These calculated values have been blurred a little, so none is exact

compound  space group  case  method  remark  result
Si  -  germanium-hydrogen pair ($\mathrm{Ge_{Si}}$–$\mathrm{H_{i}}$)  approximate HSE06  -  binding energy of the complex (E$_F$ at the VBM, positive means attraction) 0.1 eV
InP  -  beryllium-nitrogen pair ($\mathrm{Be_{In}}$–$\mathrm{N_{P}}$)  approximate HSE06  -  binding energy of the complex (E$_F$ at the CBM, positive means attraction) -0.13 eV
A-La$_2$O$_3$  -  hafnium-yttrium pair ($\mathrm{Hf_{La}}$–$\mathrm{Y_{La}}$)  approximate HSE06  a level of Hf_La(0) may be missing  binding energy of the complex (($\mathrm{Hf_{La}}$-$\mathrm{Y_{La}}$)$^{0}$ formed from $\mathrm{Hf_{La}}^{0}$ + $\mathrm{Y_{La}}^{0}$, positive means attraction) 0.11 eV
4H-SiC  -  vacancy-hydrogen pair ($\mathrm{V_{Si}}$–$\mathrm{H_{i}}$)  approximate HSE06  v_Si–H_i can rearrange into a lower defect; v_Si(-4) may not be converged; v_Si can rearrange into a lower defect  binding energy of the complex (E$_F$ at the CBM, positive means attraction) 3.33 eV
m-HfO$_2$  -  lutetium-fluorine pair ($\mathrm{Lu_{Hf}}$–$\mathrm{F_{i}}$)  approximate HSE06  Lu_Hf–F_i can rearrange into a lower defect; F_i can rearrange into a lower defect  binding energy of the complex (E$_F$ at the CBM, positive means attraction) 0.13 eV
cubic Sc2O3  Ia-3  F on O's site next to a vacancy of O  approximate HSE06  -  binding energy of the complex (($\mathrm{F_{O}}$-$\mathrm{V_{O}}$)$^{2+}$ formed from $\mathrm{F_{O}}^{+}$ + $\mathrm{V_{O}}^{+}$, positive means attraction) -0.47 eV
h-BN  P63/mmc  Al on B's site next to C on N's site  approximate HSE06  -  binding energy of the complex (($\mathrm{Al_{B}}$-$\mathrm{C_{N}}$)$^{-}$ formed from $\mathrm{Al_{B}}^{0}$ + $\mathrm{C_{N}}^{-}$, positive means attraction) 0.07 eV
theta-Al2O3  C2/m  vacancy of Al next to interstitial H  approximate HSE06  -  binding energy of the complex (($\mathrm{V_{Al}}$-$\mathrm{H_{i}}$)$^{+}$ formed from $\mathrm{V_{Al}}^{0}$ + $\mathrm{H_{i}}^{+}$, positive means attraction) 0.86 eV
rutile SnO2  P42/mnm  N on O's site next to Ta on Sn's site  approximate HSE06  -  binding energy of the complex (($\mathrm{N_{O}}$-$\mathrm{Ta_{Sn}}$)$^{0}$ formed from $\mathrm{N_{O}}^{-}$ + $\mathrm{Ta_{Sn}}^{+}$, positive means attraction) 0.65 eV
monoclinic HfZrO$_4$  Pc  magnesium-titanium pair ($\mathrm{Mg_{Hf}}$–$\mathrm{Ti_{Hf}}$), compositionally ordered alloy  approximate HSE06  -  binding energy of the complex (E$_F$ at midgap, positive means attraction) 0.23 eV
GaN  -  germanium-nitrogen pair ($\mathrm{Ge_{Ga}}$–$\mathrm{N_{i}}$)  approximate HSE06  -  binding energy of the complex (E$_F$ at the VBM, positive means attraction) -1.14 eV
beta-Ga$_2$O$_3$  C2/m  lithium-tin pair ($\mathrm{Li_{Ga}}$–$\mathrm{Sn_{Ga}}$)  approximate HSE06  -  binding energy of the complex (($\mathrm{Li_{Ga}}$-$\mathrm{Sn_{Ga}}$)$^{+}$ formed from $\mathrm{Li_{Ga}}^{0}$ + $\mathrm{Sn_{Ga}}^{+}$, positive means attraction) 0.21 eV
C  Fd-3m  Al on C's site next to interstitial H  approximate HSE06  -  binding energy of the complex (($\mathrm{Al_{C}}$-$\mathrm{H_{i}}$)$^{0}$ formed from $\mathrm{Al_{C}}^{-}$ + $\mathrm{H_{i}}^{+}$, positive means attraction) 2.65 eV
Ge  -  arsenic-tin pair ($\mathrm{As_{Ge}}$–$\mathrm{Sn_{Ge}}$)  approximate HSE06  -  binding energy of the complex (E$_F$ at midgap, positive means attraction) -0.12 eV
MgO  -  hydrogen-hydrogen pair ($\mathrm{H_{i}}$–$\mathrm{H_{i}}$)  approximate HSE06  -  binding energy of the complex (neutral defects, positive means attraction) 3.66 eV
GaP  -  gallium–phosphorus divacancy ($\mathrm{V_{Ga}}$–$\mathrm{V_{P}}$)  approximate HSE06  the host may rearrange around v_Ga–v_P(-4); v_Ga can rearrange into a lower defect; v_P can rearrange into a lower defect  binding energy of the complex (($\mathrm{V_{Ga}}$-$\mathrm{V_{P}}$)$^{4-}$ formed from $\mathrm{V_{Ga}}^{3-}$ + $\mathrm{V_{P}}^{-}$, positive means attraction) 0.08 eV
AlN  -  scandium-silicon pair ($\mathrm{Sc_{Al}}$–$\mathrm{Si_{Al}}$)  approximate HSE06  -  binding energy of the complex (neutral defects, positive means attraction) 1.03 eV
monoclinic ZrO2  P21/c  Cl on O's site next to a vacancy of Zr  approximate HSE06  Cl_O–v_Zr(+1) can rearrange into a lower defect; the host may rearrange around Cl_O–v_Zr(+1); Cl_O–v_Zr can rearrange into a lower defect; the host may rearrange around v_Zr(0); v_Zr can rearrange into a lower defect  binding energy of the complex (($\mathrm{Cl_{O}}$-$\mathrm{V_{Zr}}$)$^{+}$ formed from $\mathrm{Cl_{O}}^{+}$ + $\mathrm{V_{Zr}}^{0}$, positive means attraction) 1.82 eV
zinc-blende ZnSe  F-43m  Li on Zn's site next to N on Se's site  approximate HSE06  -  binding energy of the complex (E$_F$ at midgap, positive means attraction) -0.52 eV
C-type Y$_2$O$_3$  -  silicon-vacancy pair ($\mathrm{Si_{Y}}$–$\mathrm{V_{O}}$)  approximate HSE06  -  binding energy of the complex (($\mathrm{Si_{Y}}$-$\mathrm{V_{O}}$)$^{+}$ formed from $\mathrm{Si_{Y}}^{+}$ + $\mathrm{V_{O}}^{0}$, positive means attraction) 0.71 eV
zinc-blende SiGe  F-43m  C on Si's site next to P on Ge's site, an ordered alloy  approximate HSE06  C_Si–P_Ge(0) can rearrange into a lower defect; C_Si(0) can rearrange into a lower defect  binding energy of the complex (neutral defects, positive means attraction) 0.15 eV
α-quartz SiO$_2$  -  sulfur-vacancy pair ($\mathrm{S_{O}}$–$\mathrm{V_{O}}$)  approximate HSE06  S_O–v_O(+2) has rearranged away from the named sites; S_O–v_O(+2) may not be converged  binding energy of the complex (($\mathrm{S_{O}}$-$\mathrm{V_{O}}$)$^{2+}$ formed from $\mathrm{S_{O}}^{0}$ + $\mathrm{V_{O}}^{2+}$, positive means attraction) 0.61 eV
GaAs  -  beryllium-vacancy pair ($\mathrm{Be_{Ga}}$–$\mathrm{V_{Ga}}$)  approximate HSE06  Be_Ga–v_Ga(0) can rearrange into a lower defect; the host may rearrange around Be_Ga–v_Ga(0); Be_Ga–v_Ga can rearrange into a lower defect; v_Ga can rearrange into a lower defect  binding energy of the complex (($\mathrm{Be_{Ga}}$-$\mathrm{V_{Ga}}$)$^{0}$ formed from $\mathrm{Be_{Ga}}^{-}$ + $\mathrm{V_{Ga}}^{0}$ + h⁺, positive means attraction) 0.14 eV
monoclinic InGaZnO$_4$  P2/m  hafnium-vacancy pair ($\mathrm{Hf_{In}}$–$\mathrm{V_{Zn}}$), compositionally ordered alloy  approximate HSE06  the host may rearrange around Hf_In–v_Zn(+1); the host may rearrange around v_Zn(0)  binding energy of the complex (($\mathrm{Hf_{In}}$-$\mathrm{V_{Zn}}$)$^{+}$ formed from $\mathrm{Hf_{In}}^{+}$ + $\mathrm{V_{Zn}}^{0}$, positive means attraction) 0.24 eV